Y3Hg3Ag2 (No. 189); ML-r²SCAN; L* value 78
Li8Nb2O9 (No. 2); ML-r2SCAN shifted to the HSE06 gap; real part of the complex refractive index at 589 nm 1.9
HfFeRhAl (No. 216); ML-r²SCAN; A_U 0.012
YCrO3(110) (Pnma)/TiO2(101) (I4_1/amd) junction; ML-r2SCAN+rVV10; interface dipole (ID) -1.4 eV
SiB15Pd9 (No. 71); ML-r²SCAN; reflectance at 450 nm 47 %
Ti2AgC (R-3m); ML-r²SCAN; interband ε_2 at 1.5 eV 20
Cs2Ga2Te3O (No. 5); ML-r2SCAN and r2SCAN+rVV10; index of refraction (n) 2.2
Se4Cl3O6F3 (P1); ML-r2SCAN+rVV10; conduction-band density-of-states effective mass 6 m₀
Li2In2SiS6 (No. 9); ML-r2SCAN shifted to the HSE06 gap; Abbe number 17
Ca2Mg2AlFeAs2N5 (No. 123); ML-r²SCAN; energy change from FM to the most stable non-FM ordering -112 meV per magnetic atom
Ga12Ag3In (No. 123); ML-r²SCAN; ρλ 9 ×10⁻¹⁶ Ω m²
ZrO(TeO4) (No. 15); ML-r²SCAN; summed IR intensity ΣI_IR 8220 km/mol